Rough figures, taken from calculations and perturbed at random

| Compound | Symmetry | System | Functional | Remark | Result |
|---|---|---|---|---|---|
| α-quartz SiO2 | P3221 | As on Si's site next to P on Si's site | approximate HSE | the host may rearrange around As_Si–P_Si(0) | transition level below conduction band (+2/0) 5.53 eV |
| baddeleyite (ZrO2) | - | point defect Sc_Zr | approximate HSE | - | transition level below conduction band (0/-1) 4.83 eV |
| CdTe | - | point defect H_i | approximate HSE | - | transition level below conduction band (+1/-1) 0.07 eV |
| zinc-blende SiGe | - | Sb_Si-V_Ge pair, ordered alloy structure | approximate HSE | Sb_Si–v_Ge(-1) can rearrange into a lower defect; Sb_Si–v_Ge(-2) can rearrange into a lower defect; Sb_Si–v_Ge can rearrange into a lower defect | transition level below conduction band (-1/-2) -0.37 eV |
| zinc-blende GaAs | F-43m | As on Ga's site next to Zn on Ga's site | approximate HSE | - | transition level below conduction band (0/-1) -0.37 eV |
| h-BN | P63/mmc | interstitial H | approximate HSE | - | transition level below conduction band (+1/-1) 2 eV |
| wurtzite GaN | P63mc | Mn on Ga's site next to a vacancy of N | approximate HSE | - | transition level below conduction band (0/-1) -0.07 eV |
| Si2N2O | Cmc21 | O on N's site next to a vacancy of Si | approximate HSE | O_N–v_Si(-3) may not be converged; O_N–v_Si can rearrange into a lower defect | transition level below conduction band (-2/-3) 2.87 eV |
| HfZrO4 | Pc | C_O-La_Zr pair, ordered alloy structure | approximate HSE | the host may rearrange around C_O–La_Zr(+5); C_O–La_Zr(+5) may not be converged; the host may rearrange around C_O–La_Zr(+3) | transition level below conduction band (+5/+3) 2.85 eV |
| Ge | - | V_Ge-H_i pair | approximate HSE | at or just beyond a band edge in HSE06 | transition level below conduction band (+1/0) 0.94 eV |
| sapphire (Al2O3) | - | Ga_Al-V_Al pair | approximate HSE | Ga_Al–v_Al can rearrange into a lower defect | transition level below conduction band (0/-1) 6.48 eV |
| GaP | - | N_P-V_Ga pair | approximate HSE | N_P–v_Ga(+1) can rearrange into a lower defect; the host may rearrange around N_P–v_Ga(+1); N_P–v_Ga can rearrange into a lower defect; at or just beyond a band edge in HSE06 | transition level below conduction band (+1/0) 2.16 eV |
| beta-Ga2O3 | - | In_Ga-H_i pair | approximate HSE | at or just beyond a band edge in HSE06 | transition level below conduction band (+1/-1) -0.68 eV |
| argutite (GeO2) | - | point defect As_Ge | approximate HSE | - | transition level below conduction band (+1/-1) 0.25 eV |
| C | Fd-3m | P_C-H_i pair | approximate HSE | - | transition level below conduction band (+1/0) 3.54 eV |
| rutile SnO2 | - | point defect Zn_Sn | approximate HSE | - | transition level below conduction band (+1/0) 2.36 eV |
| 4H-SiC | - | point defect V_Si | approximate HSE | v_Si can rearrange into a lower defect | transition level below conduction band (-1/-2) 1.14 eV |
| AlAs | - | O_As-V_As pair | approximate HSE | the host may rearrange around O_As–v_As(+2); O_As–v_As can rearrange into a lower defect; at or just beyond a band edge in HSE06 | transition level below conduction band (+4/+2) 2.09 eV |